Sc6Nb2C7 (100) surface (C2) / ML-r2SCAN / work function: 3.7 eV
cubic SrF2(110)/orthorhombic SrGd2O4(100) heterojunction, coincidence cell 3 / ML-r2SCAN+rVV10 with HSE06 band edges (remark: 4f levels left out) / valence offset (film less substrate): -3.6 eV
YNi5 (F-43m), neutral Y monovacancy, yttrium-rich environment / ML-r2SCAN / defect formation energy: 4.1 eV
CuPd2O3 (P-4), carriers: holes / ML-HSE06 with spin-orbit coupling where it matters, averaged at 300 K, over all directions / mean hole mass in HSE06: 2.0 mₑ
tetragonal Ba2OTe(001)/triclinic Ca2V2O7(101) / ML-r2SCAN+rVV10 (remark: this method failed a lab check) / work of separation: 0.5 J/m²
Y2As2S3 (R-3m), (10-14) surface / ML-r2SCAN+D4 / surface energy: 0.5 J/m2
AlMoB2 (Imma) / ML-r2SCAN / shear modulus: 155 GPa
Ca2YLu3SiGe3 (P-3m1) / ML-r2SCAN / bulk modulus: 59 GPa